Estimates, from a fitted model

Columns: ML-estimated energy gap [eV]; ML-estimated mean atomic volume [Å³]; ML-estimated thermal conductivity [W/(m K)]; ML-estimated melting temperature [K]; ML-estimated Debye temperature [K]
Ga₄Ba₅Te₄S₇ | 2.18 29.6 0.84 1315 200
CdSiAg₂Se₃S | 2.13 24.2 0.357 1109 190
CsScTe₂O₆ (#62) | 4.00 18.07 1.20 1246 250
Na₂Se₀.₃₆S₀.₆₄O₄ | 5.51 13.06 1.59 994 400
lead barium selenide Pb₀.₉Ba₀.₁Se | 0.42 29.4 0.94 1313 170
Zn0.55S0.83Ga0.17P0.45 | 2.18 19.77 2.34 1298 330
Pr4PH6BrO10 | 5.32 12.62 1.22 1270 360
Cs2PdF4 | 3.19 23.3 1.08 905 170